At the ML-r²SCAN+SOC level, CsK<sub>2</sub>TlBr<sub>6</sub> (space group R3, rhombohedral) shows a r2SCAN band gap with spin-orbit coupling of 2.15 eV.